Formula & Functional & Remark & Result \\
\hline
junction between Si$_{1-x}$Ge$_{x}$ (x = 0.5) and Si$_{1-x}$Ge$_{x}$ (x = 0.9375) on a (110) Si substrate & ML-HSE06+SOC & this method failed a lab check & valence band offset (Si$_{0.5}$Ge$_{0.5}$ relative to Si$_{0.0625}$Ge$_{0.9375}$) -0.48 eV \\
junction between Zn$_{x}$Cd$_{1-x}$Se (x = 0.375) and GaAs on a (001) InP substrate & ML-HSE06+SOC & this method failed a lab check & valence band offset (Zn$_{0.375}$Cd$_{0.625}$Se relative to GaAs) -0.94 eV \\
junction between InAs and In$_{0.9375}$Ga$_{0.0625}$As$_{0.625}$P$_{0.375}$ on a (001) In$_{0.125}$Al$_{0.875}$As substrate & ML-HSE06+SOC & this method failed a lab check & valence band offset (InAs relative to In$_{0.9375}$Ga$_{0.0625}$As$_{0.625}$P$_{0.375}$) 0.22 eV \\
junction between Al$_{0.625}$Ga$_{0.375}$P$_{0.625}$Sb$_{0.375}$ and GaAs on a (001) InP substrate & ML-HSE06+SOC & this method failed a lab check & valence band offset (Al$_{0.625}$Ga$_{0.375}$P$_{0.625}$Sb$_{0.375}$ relative to GaAs) -0.14 eV \\
junction between Al$_{0.5}$Ga$_{0.5}$As$_{0.75}$P$_{0.25}$ and AlAs$_{1-x}$P$_{x}$ (x = 0.375) on a (110) GaAs substrate & ML-HSE06+SOC & this method failed a lab check & valence band offset (Al$_{0.5}$Ga$_{0.5}$As$_{0.75}$P$_{0.25}$ relative to AlAs$_{0.625}$P$_{0.375}$) 0.34 eV \\
junction between ZnSe and In$_{x}$Ga$_{1-x}$P (x = 0.8125) on a (001) In$_{0.5625}$Ga$_{0.4375}$As substrate & ML-HSE06+SOC & this method failed a lab check & valence band offset (ZnSe relative to In$_{0.8125}$Ga$_{0.1875}$P) -0.31 eV \\
In0.75Ga0.25As/In0.625Ga0.375As0.25P0.75 on InP(110) & ML-HSE06+SOC & this method failed a lab check & valence band offset (In$_{0.75}$Ga$_{0.25}$As relative to In$_{0.625}$Ga$_{0.375}$As$_{0.25}$P$_{0.75}$) 0.34 eV \\
junction between InAs$_{1-x}$P$_{x}$ (x = 0.3125) and In$_{0.3125}$Ga$_{0.6875}$As$_{0.1875}$Sb$_{0.8125}$ on a (001) InP substrate & ML-HSE06+SOC & this method failed a lab check & valence band offset (InAs$_{0.6875}$P$_{0.3125}$ relative to In$_{0.3125}$Ga$_{0.6875}$As$_{0.1875}$Sb$_{0.8125}$) -0.83 eV \\
GaAs/In0.1875Al0.8125As0.75Sb0.25 on GaAs(001) & ML-HSE06+SOC & this method failed a lab check & valence band offset (GaAs relative to In$_{0.1875}$Al$_{0.8125}$As$_{0.75}$Sb$_{0.25}$) -0.08 eV \\
MgS0.25Se0.75/AlAs0.5P0.5 on GaAs(001) & ML-HSE06+SOC & this method failed a lab check & valence band offset (MgS$_{0.25}$Se$_{0.75}$ relative to AlAs$_{0.5}$P$_{0.5}$) -1.32 eV \\
junction between In$_{x}$Ga$_{1-x}$As (x = 0.1875) and In$_{x}$Ga$_{1-x}$As (x = 0.3125) on a (001) GaAs substrate & ML-HSE06+SOC & this method failed a lab check & valence band offset (In$_{0.1875}$Ga$_{0.8125}$As relative to In$_{0.3125}$Ga$_{0.6875}$As) -0.05 eV \\
junction between In$_{0.3125}$Ga$_{0.6875}$As$_{0.8125}$Sb$_{0.1875}$ and AlAs$_{1-x}$Sb$_{x}$ (x = 0.6875) on a (001) InP substrate & ML-HSE06+SOC & this method failed a lab check & valence band offset (In$_{0.3125}$Ga$_{0.6875}$As$_{0.8125}$Sb$_{0.1875}$ relative to AlAs$_{0.3125}$Sb$_{0.6875}$) 0.04 eV \\
junction between Al$_{0.875}$Ga$_{0.125}$As$_{0.375}$Sb$_{0.625}$ and Al$_{0.4375}$Ga$_{0.5625}$As$_{0.9375}$Sb$_{0.0625}$ on a (001) InP substrate & ML-HSE06+SOC & this method failed a lab check & valence band offset (Al$_{0.875}$Ga$_{0.125}$As$_{0.375}$Sb$_{0.625}$ relative to Al$_{0.4375}$Ga$_{0.5625}$As$_{0.9375}$Sb$_{0.0625}$) 0.18 eV \\
Zn0.875Mg0.125S/Zn0.3125Mg0.6875S0.875Se0.125 on GaAs(110) & ML-HSE06+SOC & this method failed a lab check & valence band offset (Zn$_{0.875}$Mg$_{0.125}$S relative to Zn$_{0.3125}$Mg$_{0.6875}$S$_{0.875}$Se$_{0.125}$) 0.43 eV \\
junction between In$_{0.6875}$Al$_{0.0625}$Ga$_{0.25}$As and MgS$_{1-x}$Te$_{x}$ (x = 0.6875) on a (001) In$_{0.5625}$Ga$_{0.4375}$As substrate & ML-HSE06+SOC & this method failed a lab check & valence band offset (In$_{0.6875}$Al$_{0.0625}$Ga$_{0.25}$As relative to MgS$_{0.3125}$Te$_{0.6875}$) 0.62 eV \\
junction between In$_{x}$Ga$_{1-x}$P (x = 0.4375) and GaAs$_{1-x}$P$_{x}$ (x = 0.5) on a (001) GaAs substrate & ML-HSE06+SOC & this method failed a lab check & valence band offset (In$_{0.4375}$Ga$_{0.5625}$P relative to GaAs$_{0.5}$P$_{0.5}$) -0.31 eV \\
junction between In$_{x}$Ga$_{1-x}$P (x = 0.5) and In$_{x}$Al$_{1-x}$As (x = 0.25) on a (001) InP substrate & ML-HSE06+SOC & this method failed a lab check & valence band offset (In$_{0.5}$Ga$_{0.5}$P relative to In$_{0.25}$Al$_{0.75}$As) 0.06 eV \\
junction between In$_{x}$Ga$_{1-x}$Sb (x = 0.1875) and GaAs$_{1-x}$Sb$_{x}$ (x = 0.125) on a (001) InP substrate & ML-HSE06+SOC & this method failed a lab check & valence band offset (In$_{0.1875}$Ga$_{0.8125}$Sb relative to GaAs$_{0.875}$Sb$_{0.125}$) 0.65 eV \\
junction between In$_{0.625}$Ga$_{0.375}$As$_{0.9375}$P$_{0.0625}$ and InP$_{1-x}$Sb$_{x}$ (x = 0.3125) on a (001) GaSb substrate & ML-HSE06+SOC & this method failed a lab check & valence band offset (In$_{0.625}$Ga$_{0.375}$As$_{0.9375}$P$_{0.0625}$ relative to InP$_{0.6875}$Sb$_{0.3125}$) 0.00 eV \\
junction between Si$_{0.75}$Ge$_{0.21875}$Sn$_{0.03125}$ and Si$_{1-x}$Ge$_{x}$ (x = 0.1875) on a (001) Si$_{0.25}$Ge$_{0.75}$ substrate & ML-HSE06+SOC & this method failed a lab check & valence band offset (Si$_{0.75}$Ge$_{0.21875}$Sn$_{0.03125}$ relative to Si$_{0.8125}$Ge$_{0.1875}$) 0.04 eV \\
junction between Zn$_{0.875}$Mg$_{0.125}$Se$_{0.9375}$Te$_{0.0625}$ and Si$_{1-x}$Ge$_{x}$ (x = 0.625) on a (001) GaAs substrate & ML-HSE06+SOC & this method failed a lab check & valence band offset (Zn$_{0.875}$Mg$_{0.125}$Se$_{0.9375}$Te$_{0.0625}$ relative to Si$_{0.375}$Ge$_{0.625}$) -1.18 eV \\
junction between CdTe and CdS$_{1-x}$Te$_{x}$ (x = 0.75) on a (110) CdTe substrate & ML-HSE06+SOC & this method failed a lab check & valence band offset (CdTe relative to CdS$_{0.25}$Te$_{0.75}$) 0.07 eV \\
junction between Al$_{0.0625}$Ga$_{0.9375}$As$_{0.4375}$P$_{0.5625}$ and AlAs on a (001) AlAs substrate & ML-HSE06+SOC & this method failed a lab check & valence band offset (Al$_{0.0625}$Ga$_{0.9375}$As$_{0.4375}$P$_{0.5625}$ relative to AlAs) 0.41 eV \\
Al0.875Ga0.125As0.75P0.25/Al0.6875Ga0.3125As on GaAs(001) & ML-HSE06+SOC & this method failed a lab check & valence band offset (Al$_{0.875}$Ga$_{0.125}$As$_{0.75}$P$_{0.25}$ relative to Al$_{0.6875}$Ga$_{0.3125}$As) -0.21 eV \\
junction between In$_{x}$Ga$_{1-x}$As (x = 0.75) and In$_{0.0625}$Al$_{0.3125}$Ga$_{0.625}$As on a (001) GaAs substrate & ML-HSE06+SOC & this method failed a lab check & valence band offset (In$_{0.75}$Ga$_{0.25}$As relative to In$_{0.0625}$Al$_{0.3125}$Ga$_{0.625}$As) 0.40 eV \\
junction between Ge and Al$_{0.0625}$Ga$_{0.9375}$As$_{0.75}$P$_{0.25}$ on a (110) GaAs substrate & ML-HSE06+SOC & this method failed a lab check & valence band offset (Ge relative to Al$_{0.0625}$Ga$_{0.9375}$As$_{0.75}$P$_{0.25}$) 0.71 eV \\
GaP0.125Sb0.875/In0.375Ga0.625As on InP(001) & ML-HSE06+SOC & this method failed a lab check & valence band offset (GaP$_{0.125}$Sb$_{0.875}$ relative to In$_{0.375}$Ga$_{0.625}$As) 0.64 eV \\
junction between Al$_{0.5625}$Ga$_{0.4375}$As$_{0.9375}$Sb$_{0.0625}$ and In$_{x}$Al$_{1-x}$As (x = 0.375) on a (001) InP substrate & ML-HSE06+SOC & this method failed a lab check & valence band offset (Al$_{0.5625}$Ga$_{0.4375}$As$_{0.9375}$Sb$_{0.0625}$ relative to In$_{0.375}$Al$_{0.625}$As) 0.23 eV \\
junction between GaAs$_{1-x}$Sb$_{x}$ (x = 0.9375) and In$_{x}$Ga$_{1-x}$Sb (x = 0.1875) on a (001) Zn$_{0.25}$Cd$_{0.75}$Se substrate & ML-HSE06+SOC & this method failed a lab check & valence band offset (GaAs$_{0.0625}$Sb$_{0.9375}$ relative to In$_{0.1875}$Ga$_{0.8125}$Sb) -0.13 eV \\
junction between Zn$_{x}$Cd$_{1-x}$S (x = 0.375) and AlAs on a (001) GaP substrate & ML-HSE06+SOC & this method failed a lab check & valence band offset (Zn$_{0.375}$Cd$_{0.625}$S relative to AlAs) -1.11 eV \\
ZnTe/AlAs0.375Sb0.625 on InP(001) & ML-HSE06+SOC & this method failed a lab check & valence band offset (ZnTe relative to AlAs$_{0.375}$Sb$_{0.625}$) -0.10 eV \\
In0.1875Al0.125Ga0.6875As0.625P0.375/In0.625Ga0.375As0.5P0.5 on InP(001) & ML-HSE06+SOC & this method failed a lab check & valence band offset (In$_{0.1875}$Al$_{0.125}$Ga$_{0.6875}$As$_{0.625}$P$_{0.375}$ relative to In$_{0.625}$Ga$_{0.375}$As$_{0.5}$P$_{0.5}$) 0.14 eV \\